Estimates for ideal, clean interfaces

With ML-estimated r2SCAN+rVV10, we obtain for Cu3Al(100) (Pmmn) on top of MgAu(111) (Pm-3m) an ideal work of separation of 2.34 J m-2.